Output of a DFT surrogate:

compound; symmetry; theory; result
La3SnC; Pm-3m; ML-DFT (r2SCAN); average linear thermal expansion coefficient at 300 K 8.3 ×10⁻⁶ K⁻¹
LaCo2Si2; I4/mmm; ML-DFT (r2SCAN); average linear thermal expansion coefficient at 300 K 9.0 ×10⁻⁶ K⁻¹
Si3Ni6Ga2; No. 229; ML-r²SCAN, quasi-harmonic to first order; average linear CTE at 300 K (r2SCAN) 12.3 ×10⁻⁶ K⁻¹
Al4As3P; P-43m; ML-r²SCAN+rVV10; average linear thermal expansion coefficient at 300 K 3.9 ×10⁻⁶ K⁻¹
MgNiP; No. 62; ML-DFT (r2SCAN); average linear thermal expansion coefficient at 300 K 15.3 ×10⁻⁶ K⁻¹
InB2N; R-3m; ML-r²SCAN, quasi-harmonic to first order; average linear CTE at 300 K (r2SCAN) 7.9 ×10⁻⁶ K⁻¹
ScAl3N4; Cm; ML-r²SCAN, quasi-harmonic to first order; average linear CTE at 300 K (r2SCAN) 3.2 ×10⁻⁶ K⁻¹
rutile OsO2; -; ML-DFT (r2SCAN); average linear thermal expansion coefficient at 300 K 3.5 ×10⁻⁶ K⁻¹
ordered Zr1.5Ti1.5SnO8; No. 44; ML-DFT (r2SCAN); average linear thermal expansion coefficient at 300 K 5.6 ×10⁻⁶ K⁻¹
Nd2Ta4Si3P2; No. 225; ML-DFT (r2SCAN); average linear thermal expansion coefficient at 300 K 7.0 ×10⁻⁶ K⁻¹
Mg2Pd6B; P4/mmm; ML-r²SCAN, quasi-harmonic to first order; average linear CTE at 300 K (r2SCAN) 12.4 ×10⁻⁶ K⁻¹
LaFeN2; No. 122; ML-DFT (r2SCAN); average linear thermal expansion coefficient at 300 K 6.1 ×10⁻⁶ K⁻¹
Ti2Al4C5; R-3m; ML-r²SCAN, quasi-harmonic to first order; average linear CTE at 300 K (r2SCAN) 6.8 ×10⁻⁶ K⁻¹
KRb2SbTe2S2; No. 4; ML-r²SCAN+rVV10; average linear thermal expansion coefficient at 300 K 29.0 ×10⁻⁶ K⁻¹
Zr3S2; P4/mbm; ML-DFT (r2SCAN); average linear thermal expansion coefficient at 300 K 8.4 ×10⁻⁶ K⁻¹
K5Pr4Ge4O16F; No. 82; ML-r²SCAN, quasi-harmonic to first order; average linear CTE at 300 K (r2SCAN) 11.5 ×10⁻⁶ K⁻¹